Throughout this document, values are a machine-learned model's estimates of what the named functional would produce, not calculations or measurements. Some random noise has been added.

With estimated DFT-HSE06, the binding energy (isolated defects minus complex) for neutral pair from neutral constituents for the complex formed by a Ti interstitial and an Y dopant on a Sc site in cubic scandia (Ia-3, No. 206) is about 0.7 eV.
The binding energy (positive if they attract) (between neutral defects) obtained with estimated DFT-HSE06 for a $\mathrm{Y_{B}}$-$\mathrm{Ag_{i}}$ pair in h-boron nitride (P6$_{3}$/mmc, No. 194) is 1.9 eV.
System: the B_Zr–Ti_Zr complex in monoclinic zirconia; functional: estimated DFT-HSE06; binding energy (positive if they attract) (between neutral defects): 0.6 eV.
The estimated DFT-HSE06 data give the binding energy (positive if they attract) (between neutral defects) for P on Ga's site next to Se on As's site in CuAu-I ordered InGaAs2 (P-4m2, an ordered alloy) as 0.4 eV.
The estimated DFT-HSE06 data give the binding energy (positive if they attract) (between neutral defects) for the niobium-selenium pair (Nb_{Zn}–Se_{S}) in cubic ZnS as about 0.45 eV.
If you need the pairing energy (positive if bound) for neutral pair from neutral constituents for a vacancy of Mo next to Mn on Mo's site in 2H-MoS2 (P63/mmc), estimated DFT-HSE06 gives 0.7 eV.
If you need the binding energy for neutral pair from neutral constituents (positive = bound) for substitutional boron on the lanthanum site next to substitutional vanadium on the aluminum site in rhombohedral perovskite AlLaO₃, estimated DFT-HSE06 gives about 0.1 eV.
With exchange and correlation described by estimated DFT-HSE06, the binding energy of the complex (neutral pair from neutral constituents, energy released on pairing) for Sn on Ti's site next to interstitial W in anatase TiO2 (I41/amd) is 0.0 eV.
Our estimated DFT-HSE06 estimate of the binding energy (positive if they attract) (between neutral defects) for a vacancy of O next to Sc on Zn's site in wurtzite ZnO (P63mc) is 0.0 eV.
Density functional theory with estimated DFT-HSE06 puts the binding energy (neutral pair relative to its separate neutral parts, positive if bound) for substitutional Nb on the Te site next to a single Cl adatom in 1L MoTe₂ at about 3.1 eV.
Modelling a complex of Ag at an interstitial site and Zn at an interstitial site (Ag_{i}–Zn_{i}) in rock salt MgO with estimated DFT-HSE06, one finds that the pair binding energy (positive means attraction) for neutral defects is 2.0 eV.
Evaluating the binding energy of the complex (isolated defects minus complex) for neutral defects for a boron atom occupying a gallium lattice site next to chromium in an interstitial position in zinc blende GaP (F-43m) with estimated DFT-HSE06 gives about 0.55 eV.
The estimated DFT-HSE06 result for the binding energy for neutral defects (positive = bound) of an As vacancy paired with a La-for-Ga substitution in zinc-blende GaAs is about 2.2 eV.
Result for Bi on Al's site next to Hf on Al's site in corundum (Al2O3), estimated DFT-HSE06 level, pair binding energy (> 0 is attractive) for neutral defects: 1.3 eV.
The estimated DFT-HSE06 value of the association energy (energy released on pairing, with all species neutral) for 1L MoSe₂ containing the Pt adatom and the S-on-Se substitution as nearest neighbours is 0.8 eV.
